ML-r2SCAN gives VSc4Mg [P4/mmm] an elastic stiffness C44 of 57.1 GPa.